Estimates, from a fitted model

ML-estimated band-gap energy [electron volts]:
orthorhombic cesium palladium thallium selenide (CsPdTlSe₃) (Cmcm, orthorhombic) = 1.05
CaCuSO = 1.59
Ca₅Si₂S₀.₉₂Cr₀.₀₈O₁₂ = 4.93
copper silver selenide (CuAg₄Se₃) = 0.76
NbVO3.5S1.5 = 1.58
Cu₁.₈₄Rb₀.₀₁Cd₁.₁SnS₄.₁ = 1.39
K2PdBr2.39Cl1.61 = 1.71
TeAlBi3O9 = 3.01
lead cadmium telluride (Pb₀.₉₉Cd₀.₀₁Te) = 0.31
Na₂ZrTeO₆ = 3.64
Rb₄Cu₉(BiS₃)₄ = 1.23
TeP2PbO8 = 4.23
Gd3BiFeS7 = 1.08
Na₇Br₃O₂ = 3.65
potassium tin chloride (KSnCl₃) = 3.53
cobalt gallium oxide (Co₁.₄Ga₀.₆O₃) = 2.15